Estimates, from a fitted model

For each compound: ML-estimated Young's modulus [GPa]; ML-estimated thermal expansion coefficient [ppm/K]; ML-estimated volume per atom [Å³]; ML-estimated thermal conductivity [W/(cm K)]; ML-estimated bulk modulus [GPa]
Nd2Si2S7: 63 11.8 22.7 0.0100 49.3
N2TiZn: 174 6.0 11.85 0.102 155
Fe3.9Ge0.1N0.86: 112 7.8 11.09 0.119 154
Ta0.01Fe0.99C: 295 9.4 8.41 0.221 233
Hf0.96Yb0.04C0.97: 428 7.3 12.88 0.306 241
Ti3Si0.13Ge0.87C2: 319 8.7 12.22 0.349 185
Hf0.17Ta0.83C0.94: 503 7.1 11.24 0.353 325
Ta2CuC: 203 6.4 13.50 0.229 221
Fe2Ga3LiY5: 92 12.5 21.6 0.0174 71
Dy3Nb0.8Ta0.2O7: 199 9.0 13.27 0.0098 142
TaC0.392N0.588: 476 6.4 10.85 0.445 351
Hf0.47Ta0.53C0.94: 504 7.3 11.61 0.372 295
Ni0.39Pb0.61: 69 18.9 20.6 0.180 69
HgSb2 [Pbca]: 44.4 15.7 28.7 0.101 39.9
Cu3Ga: 124 17.5 12.45 1.26 129
Nd0.667Pr0.667Lu0.6537Dy0.0133Ge2O7: 136 5.0 13.77 0.0210 133
VBi12 [I4/mmm]: 33.2 18.1 31.9 0.051 36.0
Al(CoB)2: 294 10.4 9.02 0.227 201
CeInCo4: 124 12.4 15.04 0.116 132
Nb0.49Ru0.51: 166 7.8 15.76 0.239 235
Ni4Sb9.03Sn2.97: 105 13.4 22.7 0.191 80
Ag2Ga0.12Bi0.88Se3: 35.4 16.6 24.6 0.00281 43.6
Ca5Zn2Si4N10: 196 8.0 12.39 0.0443 139
H3Ta2C3N2: 144 11.5 9.99 0.087 81